Zn3BeSe4 (space group P4122), temp. 300 K by ML-r2SCAN+rVV10 → κL (isotopically pure) 12.1 W/(m·K)
junction between Si0.0625Ge0.84375Sn0.09375 and GaP0.4375As0.5625 on Si0.78125Ge0.21875(110) by ML-HSE06+SOC (remark: this method failed a lab check) → valence band offset of the first layer with respect to the second layer 1.03 eV
CoLaSi (space group P213) by ML-LDA → bulk elastic modulus 113 GPa
orthorhombic RuB2(001) on a cubic AlSb(110) substrate by ML-r2SCAN+rVV10 with HSE06 band edges (remark: this method failed a lab check) → φBn 1.08 eV
amorphous SiO2/HfO2 with an oxide layer of 50% Al and 50% Lu by ML-r²SCAN (remark: a learned potential made the glass; this method failed a lab check; the HfO2 is largely crystalline) → Vth change -0.091 V
Ga(010)/1L-HfS2 junction by ML-r2SCAN+rVV10 with HSE06 band edges (remark: this method failed a lab check) → φBn 0.30 eV
C16H12CdO5 (space group P2/c) by ML-DD-r2SCANH with spin-orbit coupling → estimated bandgap energy 4.99 eV
P4/nmm WO3(001) on Pna21 MgSiN2(100) by ML-r2SCAN+rVV10 with HSE06 band edges → valence band offset of the film with respect to the substrate -1.38 eV
amorphous 87GeO2·13Nb2O5 by ML-r2SCAN+rVV10 (remark: a learned potential made the glass) → formation energy -2.00 eV/atom
junction between In0.6875Al0.0625Ga0.25As and In0.375Ga0.625As0.0625P0.9375 on InP(001) by ML-HSE06+SOC (remark: this method failed a lab check) → conduction band offset of the second layer with respect to the first layer 0.51 eV
junction between GaP0.3125As0.6875 and Ga0.0625Al0.9375As on GaAs(001) by ML-HSE06+SOC (remark: this method failed a lab check) → conduction band offset of the second layer with respect to the first layer -0.05 eV
rhombohedral Ni3S2(10-11) on orthorhombic Ca2SnO4(010), lattice match 2 by ML-r2SCAN+rVV10 (remark: this method failed a lab check) → work of separation 1.23 J/m^2